Compound & Functional & Remark & Young's modulus (Y) [GPa] \\
\hline
amorphous La$_{0.68}$B$_{0.32}$O$_{1.5}$ & ML-r²SCAN+rVV10 & a learned potential made the glass & 75 \\
amorphous Hf$_{0.63}$Sr$_{0.28}$Sc$_{0.09}$O$_{1.675}$ & ML-r²SCAN+rVV10 & a learned potential made the glass & 108 \\
amorphous Al$_{0.75}$Sn$_{0.15}$Ga$_{0.1}$O$_{1.575}$ & ML-r²SCAN+rVV10 & a learned potential made the glass & 158 \\
amorphous As$_{22}$Sb$_{30}$Te$_{48}$ & ML-r²SCAN+rVV10 & a learned potential made the glass & 21.9 \\
amorphous Zn$_{0.44}$Ge$_{0.35}$Hf$_{0.21}$O$_{1.56}$ & ML-r²SCAN+rVV10 & a learned potential made the glass & 95 \\
amorphous Si$_{0.66}$Sr$_{0.34}$O$_{1.66}$ & ML-r²SCAN+rVV10 & a learned potential made the glass & 62 \\
amorphous Ge$_{57}$Te$_{43}$ & ML-r²SCAN+rVV10 & a learned potential made the glass & 35.5 \\
amorphous Fe$_{47}$H$_{29}$N$_{14}$Si$_{10}$ (1.729 g/cm3) & ML-r²SCAN+rVV10 & a learned potential made the glass & 102 \\
amorphous Si78Mg22 at 2.463 g/cm³ & ML-r²SCAN+rVV10 & a learned potential made the glass & 106 \\
amorphous Zr59Zn28Ga13 oxide & ML-r²SCAN+rVV10 & a learned potential made the glass & 124 \\
amorphous Si$_{0.86}$Al$_{0.1}$Zr$_{0.04}$O$_{1.95}$ & ML-r²SCAN+rVV10 & a learned potential made the glass & 69 \\
amorphous Ti77Ge20Ta3 oxide & ML-r²SCAN+rVV10 & a learned potential made the glass & 105 \\
amorphous Mg$_{0.44}$La$_{0.34}$Hf$_{0.22}$O$_x$N$_y$ (N/(N+O) = 0.46) & ML-r²SCAN+rVV10 & a learned potential made the glass & 100 \\
amorphous Nb$_{0.42}$Hf$_{0.26}$Mg$_{0.25}$Ti$_{0.07}$O$_{1.96}$ & ML-r²SCAN+rVV10 & a learned potential made the glass & 107 \\
amorphous Ni67Si24Hf9 oxide & ML-r²SCAN+rVV10 & a learned potential made the glass & 99 \\
amorphous Ge$_{40}$Se$_{44}$Te$_{16}$ & ML-r²SCAN+rVV10 & a learned potential made the glass & 22.3 \\